Predictions of a model fitted to DFT for materials that may not exist:

ZnAl2Cl8 [C2/c], 300 K / ML-r2SCAN+U+rVV10 / isotopically pure lattice thermal conductivity 0.58 W/(m K)
ZnInAsS [R3m] / ML-HSE06 / predicted band gap 0.94 eV